According to ML-r²SCAN, Ag2Fe3In2 in R3m (remark: without LO-TO splitting) has an ω_max(Γ) of 228 cm^-1.

According to ML-r2SCAN with hybrid band edges, an a-ErO1.09N0.27 gate dielectric on Ge (remark: a learned potential made the glass; this method failed a lab check; 4f levels left out) has a conduction band offset (CBO, barrier for electrons) of 2.0 eV.